ML estimates for materials that may not exist.

Crystal; Space group; System; Functional; Remark; Result
BaLaRe2N6; P4/mmm; (111) surface; ML-r²SCAN; -; surface energy per unit area 0.87 J/m²
amorphous Al₀.₄₉Zr₀.₃₉La₀.₁₂O₀.₉₃₈N₀.₅₀₅; -; -; ML-r²SCAN; a learned potential made the glass; total dielectric constant (electronic + ionic) 18.6
YB₃O₆; #194; -; ML-HSE06; -; static dielectric constant ε_0 5.90
AlP(111)A (F-43m) on top of Ca(111) (Fm-3m); -; -; ML-r²SCAN+rVV10; this method failed a lab check; work of separation W_sep 2.00 J/m²
In2GeS; I-42d; neutral S vacancy, S-rich; ML-r²SCANh; -; defect formation energy 2.90 eV
amorphous P28Te58Se14; -; -; ML-r²SCAN with HSE06's shift; "a learned potential made the glass; this method failed a lab check"; estimated Tauc gap 0.67 eV
film of NdRhO₃(100) (Pnma) on KBr(110) (Fm-3m); -; -; ML-r²SCAN+rVV10 with HSE06 band edges; 4f levels left out; valence band step from the substrate to the film 2.22 eV
amorphous Cr₃₀Ti₂₄Si₁₈Se₂₈; -; -; ML-r²SCAN+rVV10; a learned potential made the glass; energy of formation from the elements -0.46 eV per atom